Surrogate-model predictions

monoclinic HfO2 in P21/c, P on O's site next to interstitial Ni / ML-predicted DFT-HSE06 (remark: shallow levels aren't counted) / (3+/1+) charge transition level above the VBM: 2.15 eV
4H-silicon carbide in P6_3mc, complex formed by a vacancy on the carbon sublattice and the fluorine interstitial (V_C–F_i) / surrogate DFT-HSE06 (remark: shallow levels aren't counted) / (0/1-) charge transition level above the VBM: 2.34 eV